Task: estimate the ML-r2SCAN+rVV10 result for P63/mmc Mg(0001) on P63mc GaN(10-10) (remark: this method failed a lab check).
Answer: ideal work of separation 1.9 J/m2

Task: estimate the ML-r2SCAN+rVV10 result for hexagonal MoTe2 (0001) on top of tetragonal MgSiAs2 (001) (remark: this method failed a lab check).
Answer: ideal work of separation 0.3 J/m2

Q: What does ML-r2SCAN+rVV10 give for tetragonal CoSn2 (110) on top of orthorhombic ThSe2 (001) (remark: this method failed a lab check)?
A: The ideal work of separation is 1.0 J/m2.

Task: estimate the ML-r2SCAN+rVV10 result for Pm-3m SrTl(110) on Cmc21 WP2(010), fit 2 (remark: this method failed a lab check).
Answer: ideal work of separation 1.6 J/m2

Q: What does ML-r2SCAN+rVV10 give for Pbcn Mo2C(101) on I4/mmm BaO2(110) (remark: this method failed a lab check)?
A: The ideal work of separation is 3.7 J/m2.

Q: What does ML-r2SCAN+rVV10 give for cubic YbHg (110) on top of tetragonal CdGeAs2 (101) (remark: this method failed a lab check)?
A: The ideal work of separation is 1.5 J/m2.

Q: What does ML-r2SCAN+rVV10 give for hexagonal CdSe (10-10) on top of B2 NdZn (110) (remark: this method failed a lab check)?
A: The ideal work of separation is 1.6 J/m2.

Q: What does ML-r2SCAN+rVV10 give for monoclinic Bi2In4S9 (001) on top of cubic BaF2 (111) (remark: this method failed a lab check)?
A: The ideal work of separation is 0.5 J/m2.

Task: estimate the ML-r2SCAN+rVV10 result for P63/mmc Ti2AlC(0001) on Pm-3m YPd3(111) (remark: this method failed a lab check).
Answer: ideal work of separation 4.0 J/m2

Task: estimate the ML-r2SCAN+rVV10 result for Immm CsS(101) on P63mc PbI2(0001) [4H polytype], fit 2 (remark: this method failed a lab check).
Answer: ideal work of separation 0.1 J/m2

Task: estimate the ML-r2SCAN+rVV10 result for Ia-3 Lu2O3(110) on Pmn21 AgCd2GaS4(100) (remark: this method failed a lab check).
Answer: ideal work of separation 0.9 J/m2

Q: What does ML-r2SCAN+rVV10 give for P63/mmc Mo2GaC(0001) on I4/m Ti5Se4(100) (remark: this method failed a lab check)?
A: The ideal work of separation is 2.3 J/m2.

Q: What does ML-r2SCAN+rVV10 give for Pu2C3-type Y2C3 (100) on top of orthorhombic MoO3 (100) (remark: this method failed a lab check)?
A: The ideal work of separation is 3.1 J/m2.

Task: estimate the ML-r2SCAN+rVV10 result for P-3m1 Ge2Sb2Te5(0001) on P21/m ZrSe3(001) (remark: this method failed a lab check).
Answer: ideal work of separation 0.3 J/m2

Q: What does ML-r2SCAN+rVV10 give for tetragonal CuAl2 (101) on top of tetragonal K2HgO2 (110) (remark: this method failed a lab check)?
A: The ideal work of separation is 1.6 J/m2.

Q: What does ML-r2SCAN+rVV10 give for orthorhombic ScGe2 (010) on top of trigonal GeO2 (10-11) (remark: this method failed a lab check)?
A: The ideal work of separation is 2.3 J/m2.

Q: What does ML-r2SCAN+rVV10 give for t-HfO2 (101) on top of cubic AlP (100), lattice match 2 (remark: this method failed a lab check)?
A: The ideal work of separation is 1.5 J/m2.

Task: estimate the ML-r2SCAN+rVV10 result for Fm-3m Pt(100) on R3m CsGeI3(11-20) (remark: this method failed a lab check).
Answer: ideal work of separation 1.4 J/m2

Task: estimate the ML-r2SCAN+rVV10 result for hexagonal Ti (0001) on top of tetragonal BaMoO4 (101) (remark: this method failed a lab check).
Answer: ideal work of separation 1.9 J/m2

Q: What does ML-r2SCAN+rVV10 give for rhombohedral ZnPtF6 (01-12) on top of tetragonal TaO2 (100) (remark: this method failed a lab check)?
A: The ideal work of separation is 2.3 J/m2.

Q: What does ML-r2SCAN+rVV10 give for cubic In2O3 (100) on top of normal spinel MgIn2S4 (100) (remark: this method failed a lab check)?
A: The ideal work of separation is 1.8 J/m2.

Q: What does ML-r2SCAN+rVV10 give for orthorhombic PtGe2 (110) on top of hexagonal WC (10-11), lattice match 3 (remark: this method failed a lab check)?
A: The ideal work of separation is 2.9 J/m2.

Task: estimate the ML-r2SCAN+rVV10 result for cubic Nb3Al2C (110) on top of hexagonal CrSi2 (10-10) (remark: this method failed a lab check).
Answer: ideal work of separation 3.9 J/m2

Q: What does ML-r2SCAN+rVV10 give for cubic CaO (100) on top of tetragonal CuInS2 (101) (remark: this method failed a lab check)?
A: The ideal work of separation is 0.5 J/m2.

Task: estimate the ML-r2SCAN+rVV10 result for body-centered cubic Nb (110) on top of monoclinic SrSiO3 (100) (remark: this method failed a lab check).
Answer: ideal work of separation 0.9 J/m2

Task: estimate the ML-r2SCAN+rVV10 result for P-3m1 Ta2C(0001) on R32 Ni3S2(01-12), fit 4 (remark: this method failed a lab check).
Answer: ideal work of separation 4.1 J/m2

Task: estimate the ML-r2SCAN+rVV10 result for orthorhombic IrSi (010) on top of monoclinic PbTi3O7 (001) (remark: this method failed a lab check).
Answer: ideal work of separation 1.5 J/m2

Task: estimate the ML-r2SCAN+rVV10 result for Im-3m Nb(100) on F-43m BP(110) (remark: this method failed a lab check).
Answer: ideal work of separation 3.5 J/m2

Task: estimate the ML-r2SCAN+rVV10 result for rhombohedral PdCoO2 (0001) on top of orthorhombic SrZnO2 (100), lattice match 2 (remark: this method failed a lab check).
Answer: ideal work of separation 1.9 J/m2

Q: What does ML-r2SCAN+rVV10 give for cubic HfN (100) on top of face-centered cubic Th (111) (remark: this method failed a lab check)?
A: The ideal work of separation is 2.2 J/m2.

Task: estimate the ML-r2SCAN+rVV10 result for face-centered cubic Al (110) on top of orthorhombic InI (001), lattice match 2 (remark: this method failed a lab check).
Answer: ideal work of separation 0.6 J/m2

Task: estimate the ML-r2SCAN+rVV10 result for 4H-CdBr2 (0001) [4H polytype] on top of orthorhombic AlGaN2 (010) [wurtzite (10-10)] (remark: this method failed a lab check).
Answer: ideal work of separation 0.3 J/m2